Estimated by a model fitted to DFT

crystal; symmetry; case; functional; result
cubic GaP; -; W on Ga's site next to Zn on Ga's site; surrogate HSE06; binding energy evaluated at the conduction band's bottom -0.26 eV
wurtzite ZnO; -; Cr_i defect and the In-on-Zn substitution side by side; estimated HSE06; binding energy with the Fermi level at the conduction band's bottom 0.13 eV
HfO2; Pca21; 1NN complex of C occupying one O site with the Cu-on-Hf substitution; surrogate HSE06; defect-pair binding energy for C_O(+3) + Cu_Hf(-3) → C_O–Cu_Hf(0) 3.83 eV
fluorite CeO2; -; Cu on Ce's site next to Si on Ce's site; estimated HSE06; binding energy for Cu_Ce(0) + Si_Ce(0) → Cu_Ce–Si_Ce(0) 0.9 eV
wurtzite AlN; -; nearest-neighbour pair of Ga on the Al sublattice and Ta substituting for Al; ML-predicted HSE06; binding energy (positive if they attract) (Ga_Al(0) + Ta_Al(+1) → Ga_Al–Ta_Al(+1)) 0.03 eV
wurtzite GaN; P63mc; As_Ga substitutional defect directly beside an extra H atom between lattice sites; ML-HSE06; binding energy (positive if they attract) (As_Ga(0) + H_i(+1) → As_Ga–H_i(+1)) 1.49 eV
4H-SiC; P63mc; Ga in place of one Si atom paired with a Te_Si substitution; ML-predicted HSE06; fixed-charge binding energy (q = -1) 0.13 eV
baddeleyite (ZrO2); -; Ba_Zr substitutional defect in the first coordination shell of Ti substituting for Zr; estimated HSE06; binding energy of the pair in charge state 0 1.01 eV
rutile SnO2; P42/mnm; F interstitial with interstitial Na as its nearest neighbour; ML-HSE06; binding energy of the pair in charge state +1 0.33 eV
silicon; -; Ge on Si's site next to interstitial Mn; ML-HSE06; binding energy (positive if they attract) (Fermi level at the conduction band's bottom) 0.02 eV
BN; F-43m; Ca substituting for B and the Se-on-N substitution side by side; estimated HSE06; binding energy (positive if they attract) (between neutral defects) 5.59 eV
crystalline InGaZnO4, with Ga and Zn ordered in rows; -; Lu on Ga's site next to Y on Ga's site; estimated HSE06; binding energy (positive if they attract) (Lu_Ga(0) + Y_Ga(0) → Lu_Ga–Y_Ga(0)) 0.06 eV